{"compound": "largely disordered Cd3Al on HfO2, with 4.5 interfacial O atoms per nm²", "method": "ML-r2SCAN", "remark": "a learned potential made the glass", "unrelaxed work of separation [J/m²]": 3.47}